Formula & Space group & Method & Elastic tensor component C$_{11}$ [GPa] \\
\hline
TaRhIrGa & I-4m2 & ML-DFT (r2SCAN) & 328 \\
SrBaGe & #129 & ML-DFT (r2SCAN) & 46 \\
MgZn$_{2}$Ti$_{5}$ & #7 & ML-DFT (r2SCAN) & 173 \\
Ba3Au4Al2 & C2/m & ML-DFT (r2SCAN) & 60 \\